1. trigonal CoMn3O4 (space group P3m1): ML-r²SCAN isotopically pure average lattice thermal conductivity at room temperature (r2SCAN, BTE) 12 W/m·K
2. Ba4MgZnSi4Te4 (space group P21/c): ML-r²SCAN static dielectric constant κ 15
3. LiNbB4 (space group P6/mmm): ML-r²SCAN incompressibility 160 GPa
4. amorphous Si49Sr29Ta22 oxide: ML-r²SCAN (remark: a learned potential made the glass) formation energy -3.1 eV per atom
5. orthorhombic yttrium oxytungstate (space group P212121), antisite W on the Y sublattice: ML-HSE (remark: further charges may be stable) E(+/0) - E_VBM 3.9 eV
6. tetragonal Sc3AgGa2 (space group P4/mmm): ML-r²SCAN mean linear CTE at room temperature 13 ×10⁻⁶ K⁻¹
7. orthorhombic potassium pentachloronitrosylruthenate (space group Pnma): ML-r²SCAN ε_∞ (r2SCAN) 3.0
8. Mg on GaSb(110): ML-r²SCAN energy per unit interface area 0.0 J/m2
9. Y3Sb5O12 (space group I-43m): ML-DD-r2SCANH estimated bandgap energy 5.0 eV
10. triclinic OsC6N4H8Cl4 (space group P-1), neutral C vacancy, μ_C at the C-rich limit: ML-r2SCAN+rVV10 energy of formation 0.7 eV
11. rhombohedral Hg2SnTi3S8 (space group R-3m): ML-r²SCAN incompressibility 65 GPa
12. orthorhombic Cs2FeBiOsF10 (space group Amm2): ML-r²SCAN E_form -2.5 eV per atom